Estimated by a model fitted to DFT

* TiAlN₂(110) (P4/mmm) [rock salt (100)]/trinickel silicide (110) (Pm3̄m): ML-estimated r2SCAN+rVV10 work of separation 3.03 J/m²
* PtAl(111) (P2₁3)/molybdenum ditelluride (0001) (P6₃/mmc): ML-estimated r2SCAN+rVV10 (remark: this method failed a lab check: work of separation) work of separation 1.24 J/m²
* MnIr(112) (P4/mmm)/gallium arsenide (100) (F4̄3m): ML-estimated r2SCAN+rVV10 (remark: this method failed a lab check: work of separation) work of separation 2.62 J/m²
* aluminum diboride (101̄1) (P6/mmm)/TiW(100) (Fd3̄m) [bcc (100)]: ML-estimated r2SCAN+rVV10 work of separation 3.92 J/m²
* PaAs(100) (Fm3̄m)/palladium monotelluride (101̄1) (P6₃/mmc): ML-estimated r2SCAN+rVV10 work of separation 1.78 J/m²
* Pnma Sr3SiO(100) on P21/c Ba3As14(010): ML-estimated r2SCAN+rVV10 work of separation 0.78 J/m²
* ruthenium(101̄0) (P6₃/mmc)/LiPd(101̄1) (P6̄m2): ML-estimated r2SCAN+rVV10 work of separation 3.26 J/m²
* P63/mmc K3Bi(10-11) on Pnma Ca2Si(001): ML-estimated r2SCAN+rVV10 work of separation 0.6 J/m²
* Pd₃Sn(110) (Pm3̄m)/bismuth indate (100) (Pna2₁): ML-estimated r2SCAN+rVV10 (remark: this method failed a lab check: work of separation) work of separation 1.46 J/m²
* tungsten diphosphide (111) (Cmc2₁)/platinum digermanide (010) (Pnnm): ML-estimated r2SCAN+rVV10 work of separation 2.25 J/m²
* titanium(0001)/dimolybdenum nitride (100) stack: ML-estimated r2SCAN+rVV10 (remark: this method has passed no lab check, and failed one on pairs that react) work of separation 4.64 J/m²
* Fd-3m ZrW2(111) on I41/amd YSi2(001): ML-estimated r2SCAN+rVV10 work of separation 4.29 J/m²
* Nb₃Al₂C(110) (P4₁32)/Ta₃Al₂C(110) (P4₁32): ML-estimated r2SCAN+rVV10 work of separation 6.02 J/m²
* titanium hydride (101) (I4/mmm)/TaMoN(001) (P4/nmm): ML-estimated r2SCAN+rVV10 work of separation 1.51 J/m²
* neodymium monoselenide (100) (Fm3̄m)/barium magnesium niobate (011̄1) (P3̄m1): ML-estimated r2SCAN+rVV10 (remark: this method failed a lab check: work of separation) work of separation 2.11 J/m²
* zinc diphosphide (001) (P4₃2₁2)/scandium oxide (100) (Ia3̄): ML-estimated r2SCAN+rVV10 work of separation 0.93 J/m²
* strontium(111)/rutile-type silica(100) stack: ML-estimated r2SCAN+rVV10 (remark: this method failed a lab check: a work of adhesion's change between two substrates) work of separation 0.86 J/m²
* zinc antimonate (101) (P4₂/mnm)/NaTlO₂(101̄4) (R3̄m): ML-estimated r2SCAN+rVV10 work of separation 0.74 J/m²
* TbHg(111) (Pm3̄m)/lanthanum(0001) (P6₃/mmc): ML-estimated r2SCAN+rVV10 work of separation 2.11 J/m²
* indium monotelluride (100) (Fm3̄m)/cadmium selenide (110) (F4̄3m): ML-estimated r2SCAN+rVV10 (remark: this method failed a lab check: work of separation) work of separation 0.4 J/m²
* TaNi₃(010) (Pmmn)/platinum ditelluride (0001) (P3̄m1): ML-estimated r2SCAN+rVV10 work of separation 2.34 J/m²
* iron(110) (Im3̄m)/Ir₃Si(001) (I4/mcm): ML-estimated r2SCAN+rVV10 work of separation 5.2 J/m²
* aluminum(100) (Fm3̄m)/Bi₁₂GeO₂₀(110) (I23): ML-estimated r2SCAN+rVV10 (remark: this method failed a lab check: work of separation) work of separation 1.55 J/m²
* Ti₃O(101̄0) (P3̄1c)/zinc oxide (101̄0) (P6₃mc): ML-estimated r2SCAN+rVV10 (remark: this method failed a lab check: work of separation) work of separation 2.98 J/m²
* scandium digermanide (010) (Cmcm)/Ir₃Ge₇(100) (Im3̄m): ML-estimated r2SCAN+rVV10 work of separation 2.52 J/m²
* bismuth(0001) (R3̄m)/Nb₃B₂(111) (P4/mbm): ML-estimated r2SCAN+rVV10 work of separation 2.08 J/m²
* hafnium(0001)/tantalum hemicarbide (0001) stack: ML-estimated r2SCAN+rVV10 (remark: this method has passed no lab check, and failed one on pairs that react) work of separation 4.77 J/m²
* platinum(II) sulfide (001) (P4₂/mmc)/lithium iodide (100) (Fm3̄m): ML-estimated r2SCAN+rVV10 work of separation 0.22 J/m²
* Fm-3m CoSi2(111) on P63/mmc AlTi4N3(0001): ML-estimated r2SCAN+rVV10 work of separation 4.52 J/m²
* magnesium(101̄1) (P6₃/mmc)/lanthanum(0001) (P6₃/mmc): ML-estimated r2SCAN+rVV10 work of separation 1.61 J/m²
* LiZn(111) (Fd3̄m)/aluminum(110) (Fm3̄m): ML-estimated r2SCAN+rVV10 work of separation 1.51 J/m²
* Ag₂BaGeS₄(001) (I4̄2m)/barium telluride (100) (Fm3̄m): ML-estimated r2SCAN+rVV10 work of separation 0.59 J/m²